Within ML-DFT-r2SCAN, CaFeF5 [#15] is found to have an optical dielectric constant of 2.31.
Within ML-HSE06 with spin–orbit coupling, the CdS0.625Te0.375/In0.125Al0.875As0.125Sb0.875 interface (substrate: InP(001)) (remark: this method failed a lab check) is found to have a band offset VBM(first layer) − VBM(second layer) of -0.93 eV.
Within ML-r²SCAN+rVV10 with HSE06 band edges, a Ru5Si3(010)/hexagonal CdS(0001)A stack (remark: this method failed a lab check) is found to have an E_c − E_F at the interface of 0.36 eV.
Na12Mg7CdCl28 [#139] was studied in ML-r²SCAN+rVV10 (remark: without LO-TO splitting), where its top zone-centre optical mode equals 348 cm⁻¹.
Within ML-r²SCAN with HSE06 band edges, a N-on-Gd antisite in Ga3GdN4 [#6] (growth conditions most conducive to defect formation) (remark: further charges may be stable) is found to have an energy of defect formation with the Fermi level at the gap centre of 6.48 eV.
the RbAgH2Cl4(010) surface [#23] was studied in ML-r²SCAN+rVV10, where its valence band maximum below the vacuum level equals 6.59 eV.
a-SbTeSe (atomic ratio Sb:Te:Se = 29:31:40) was studied in ML-DFT-r2SCAN (remark: a learned potential made the glass), where its ε_s equals 35.0.
Within ML-r²SCAN with HSE06 band edges, the MoIr3/Ge(100) interface (remark: this method failed a lab check) is found to have an E_c − E_F at the interface of 0.58 eV.
C13H9BrN2 [#2] was studied in ML-DFT-HSE06, where its optical dielectric constant equals 3.19.
Te on Sb's site in TbPtSb [F-43m] was studied in ML-DFT-HSE06 (remark: further charges may be stable; 4f levels left out), where its trap level E_t − E_v (0/+1) equals 0.77 eV.
Within ML-DFT-r2SCAN, NiIr6Zn [#225] is found to have a predicted band gap of 0.00 eV.
Within ML-r²SCAN+rVV10 with HSE06 band edges, a RbF(100)/c-BN(100) stack is found to have a band offset VBM(film) − VBM(substrate) of -4.43 eV.
the Co/ZnO(000-1) interface was studied in ML-r²SCAN with HSE06 band edges (remark: this method failed a lab check), where its E_c − E_F at the interface equals -0.03 eV.
Al9CrO12(BO3)2 [P21] was studied in ML-r²SCAN+U, where its electron effective mass equals 24.0 m_e.
Interstitial Cl in Cu4TiTe4 [I-42m] was studied in an ML model of the study of a defect (r²SCAN, against HSE06's band edges) (remark: further charges may be stable), where its E_f(defect) at E_F = (E_V + E_C)/2 for the most favorable chemical potentials equals 2.37 eV.
Within ML-DFT-HSE06, F substituting for S in CdZnS2 [#33] (remark: further charges may be stable) is found to have a trap level E_t − E_v (0/+1) of 2.48 eV.